Estimated by a model fitted to DFT

Crystal; Case; Theory; Migration barrier [eV]
SnO; Ti interstitial in charge state +2, tetragonal; ML-HSE06; 1.11
hafnon, HfSiO4; W atom at an interstitial site [+4]; estimated r2SCAN; 1.2